Surrogate-model predictions

* ordered Hf0.5Zr0.5O2 (Pc), defect pair of the hafnium vacancy and a zirconium-on-hafnium antisite defect, long-range-ordered alloy: surrogate DFT-HSE06 binding energy (positive if they attract) (Zr_Hf(0) + v_Hf(0) → Zr_Hf–v_Hf(0)) 0.11 eV
* monoclinic ZrO2 (P21/c), defect pair of niobium replacing zirconium and magnesium replacing zirconium: ML-estimated DFT-HSE06 binding energy (positive if they attract) (Mg_Zr(-2) + Nb_Zr(+1) → Mg_Zr–Nb_Zr(-1)) 0.55 eV
* polar orthorhombic HfO2 (Pca21), defect pair of potassium in an interstitial position and manganese replacing hafnium: ML-DFT-HSE06 binding energy (positive if they attract) (Fermi level at the host's own trapped hole's level) -0.17 eV
* rutile TiO2, defect pair of lithium in an interstitial position and gallium replacing titanium: ML-DFT-HSE06 binding energy (positive if they attract) (between neutral defects) 3.24 eV